* ZrTa3C2 (space group P-3m1): ML-r2SCAN meta-GGA longitudinal sound speed 5.55 km/s
* Mg2CO4 (space group Fd-3m): ML-r2SCAN meta-GGA longitudinal sound speed 9.25 km/s
* trigonal MgAgBr₃ (space group P-31m, trigonal): ML-r²SCAN+rVV10 longitudinal sound speed 3.02 km/s
* monoclinic IrAgZn₇Al₁₄Mg₉ (space group Cm, monoclinic): ML-r2SCAN meta-GGA longitudinal sound speed 5.52 km/s
* tetragonal Pt₃Ir₆Cu₂Zn₂Al₅ (space group P4/mmm, tetragonal): ML-r2SCAN meta-GGA longitudinal sound speed 5.01 km/s
* tetragonal Li₄ZrTaSi₇Rh₇ (space group P4/mbm, tetragonal): ML-r2SCAN meta-GGA longitudinal sound speed 6.22 km/s
* cubic Sn₄Ru₅Nb₄ (space group P-43m, cubic): ML-r2SCAN meta-GGA longitudinal sound speed 5.51 km/s
* tetragonal MnTl₂SiTe₄ (space group I-42m, tetragonal): ML-r²SCAN+rVV10 longitudinal sound speed 2.61 km/s
* monoclinic CrHf₅C₆ (space group C2/m, monoclinic): ML-r2SCAN meta-GGA longitudinal sound speed 6.48 km/s
* rhombohedral Ni₃V₂Ba₄O₁₂ (space group R-3c, rhombohedral): ML-r²SCAN+U longitudinal sound speed 5.32 km/s
* orthorhombic CoScSi (space group Pnma, orthorhombic): ML-r2SCAN meta-GGA longitudinal sound speed 7.01 km/s
* orthorhombic Pd₃Sc (space group Imm2, orthorhombic): ML-r2SCAN meta-GGA longitudinal sound speed 4.87 km/s